Task: estimate the ML-r2SCAN result for the VSn2/BeTe(110) contact.
Answer: interface energy 0.75 J/m²

Q: What does ML-r2SCAN+rVV10 give for amorphous Ca39Ti34Al22Ta5 oxide (remark: a learned potential made the glass)?
A: The density is 3.62 g/cm³.

Task: estimate the ML-DD-RSH-CAM with spin-orbit coupling result for Ba5Gd6O14 (space group Cmc21).
Answer: predicted band gap 5.62 eV

Task: estimate the ML-r2SCAN+rVV10 with HSE06 band edges result for orthorhombic BaGeO3(001) covered by cubic BaNbO3(100) (remark: this method failed a lab check).
Answer: electron barrier 0.28 eV

Task: estimate the ML-r2SCAN result for a (20-21) slab of ZrPt7 (space group P-6m2).
Answer: surface energy 1.84 J/m2

Task: estimate the ML-r2SCAN with HSE06's shift result for Sr0.76B0.24OxNy glass (N/(N+O) = 0.44) (remark: a learned potential made the glass; this method failed a lab check).
Answer: predicted Tauc gap 2.84 eV

Task: estimate the ML-HSE06 result for LaCoO3 (space group Pnma).
Answer: electronic permittivity 6.22

Q: What does ML-r2SCAN give for the AgCa/amorphous HfSiO4 interface (remark: a learned potential made the glass)?
A: The unrelaxed work of separation is 2.12 J/m².

Q: What does ML-r2SCAN give for the Al impurity in Pt at T = 800 K?
A: The free energy of segregation to grain boundaries is 0.00 eV.

Q: What does ML-HSE06 + spin-orbit coupling give for the interface of CdTe with Hg0.1875Mg0.8125Se0.1875Te0.8125 on CdTe(001) (remark: this method failed a lab check)?
A: The electron barrier from the first layer into the second is 0.25 eV.

Q: What does ML-G0W0 with spin-orbit coupling give for Rb2SrZn2Se4 (space group C2/m)?
A: The predicted band gap is 3.28 eV.

Task: estimate the ML-r2SCAN+rVV10 result for amorphous Ge32Si20Te22Se26 (remark: a learned potential made the glass).
Answer: formation energy -0.05 eV/atom